Estimated by a model fitted to DFT

{"compound": "MgAu(100) [Pm-3m] on top of LaOCl(001) [P4/nmm]", "method": "ML-predicted r2SCAN+rVV10", "remark": "this method failed a lab check: work of separation", "ideal work of separation [J m⁻²]": 0.39}
{"compound": "MgB2(0001) [P6/mmm] on top of Tl2O(0001) [R-3m]", "method": "ML-predicted r2SCAN+rVV10", "remark": "this method failed a lab check: work of separation", "ideal work of separation [J m⁻²]": 0.84}